Properties predicted by machine learning for possibly hypothetical materials (not simulated directly).

| Crystal | Space group | Theory | ε(0) |
|---|---|---|---|
| BaSb₂Sr₂ | P3̄m1, #164 | ML-r2SCAN and r2SCAN+rVV10 | 12.9 |
| FrNa2TaSe4 | I-42m | ML-r2SCAN and r2SCAN+rVV10 | 6.6 |
| O₂₁Ra₆Ta₂V₄ | Immm, #71 | ML-r2SCAN meta-GGA | 32.6 |
| CaLiSb | F4̄3m, #216 | ML-r2SCAN meta-GGA | 11.7 |
| C₁₄H₁₄Cl₄O | P1̄, #2 | ML-r2SCAN+D4 | 3.74 |
| ZrSiO(BiO4)2 | P4/ncc | ML-r2SCAN+U and HSE06 | 17.6 |
| CaMg₂N₄W | Pmn2₁, #31 | ML-r2SCAN meta-GGA | 9.6 |
| SSeSnSr | Pmm2, #25 | ML-r2SCAN and r2SCAN+rVV10 | 55.5 |
| Al7Cu2Te3As3Se4 | P2 | ML-r2SCANh | 8.9 |
| S₄Sb₂Sr₃Te₂ | R3̄m, #166 | ML-r2SCAN and r2SCAN+rVV10 | 44.0 |
| GeLi₂MnSe₄ | I4̄, #82 | ML-r2SCAN, with HSE06's ε∞ | 7.6 |
| Cr₂FeS₃Se | Cm, #8 | ML-r2SCAN+U and HSE06 | 14.5 |
| HfNb₃O₆ | Cc, #9 | ML-r2SCANh | 14.1 |
| Ag₂Se₄SiZn | I4̄, #82 | ML-r2SCAN meta-GGA | 9.7 |
| NaCoTaO4 | P4122 | ML-PBEsol+U | 13.6 |
| brannerite O₆PuTi₂ | - | ML-r2SCAN meta-GGA | 33.7 |
| CuF₂O₂Zn₂ | I4/mmm, #139 | ML-PBEsol+U | 12.8 |
| O₅RuV | R3̄m, #166 | ML-r2SCAN+U and r2SCAN+U+rVV10 | 39.5 |
| Sn2Se3O | Pm | ML-r2SCAN and r2SCAN+rVV10 | 14.8 |
| Al₂Ca₃O₁₂Si₃ | Ia3̄d, #230 | ML-r2SCANh | 8.5 |
| BaBi₂F₁₂ | P1, #1 | ML-r2SCAN+rVV10 and HSE06 | 6.7 |
| InMgO₄Rh | Imma, #74 | ML-r2SCAN meta-GGA | 9.6 |
| N₃ScSr₃ | Pm, #6 | ML-r2SCAN meta-GGA | 17.9 |
| Ag₂HgS₂Se₂Sn | C2, #5 | ML-r2SCAN and r2SCAN+rVV10 | 14.9 |
| BaHo2PdO5 | P4/mbm | ML-r2SCAN meta-GGA | 22.9 |
| MnO₅Sr₂Y | Cm, #8 | ML-r2SCAN and HSE06 | 17.6 |
| SnS (tin monosulfide) | P2₁/m, #11 | ML-r2SCAN and r2SCAN+rVV10 | 43.0 |
| scheelite-type lutetium arsenate | - | ML-r2SCAN meta-GGA | 12.2 |
| Rb2SnCl6 | Fm-3m | ML-r2SCAN and r2SCAN+rVV10 | 5.66 |
| GaRhS3 | R-3 | ML-r2SCAN meta-GGA | 19.0 |
| NaCaBiWO6 | R3 | ML-r2SCAN meta-GGA | 24.2 |
| Zr2SnO6 | Cc | ML-r2SCAN meta-GGA | 22.1 |